{"formula": "Pt2NiAl", "sg": "I4/mmm", "xc": "ML-DFT (r2SCAN)", "remark": "probably metallic, and in good metals electrons carry most of the heat", "lower limit of lattice thermal conductivity [W/m·K]": 0.95}